Machine-learning estimates, not calculations

surrogate r²SCAN+rVV10 gives tetragonal Nb5Se4(100) grown on rhombohedral AlF3(11-20) (remark: this method failed a lab check: work of separation) an interfacial work of separation of 0.7 J/m^2.
surrogate r²SCAN+rVV10 gives P-31c Ti6O(0001) on Pnma TlAgTe(001) (remark: this method failed a lab check: work of separation) an interfacial work of separation of 2.01 J/m^2.
surrogate r²SCAN+rVV10 gives tetragonal CdSnAs2(101) grown on cubic Na3OCl(110) an interfacial work of separation of 0.75 J/m^2.
surrogate r²SCAN+rVV10 predicts that cubic Ta(100) grown on cubic Mg3P2(100) (remark: this method failed a lab check: work of separation) has an interfacial work of separation of 2.61 J/m^2.